A fitted model's guesses for real and hypothetical materials (not first-principles results)

| crystal | symmetry | functional | single-crystal elastic constant C12 [GPa] |
|---|---|---|---|
| Cu2V2SiS6 | Cc | ML-r2SCAN meta-GGA | 49 |
| GeAlIrGa | #216 | ML-r2SCAN meta-GGA | 137 |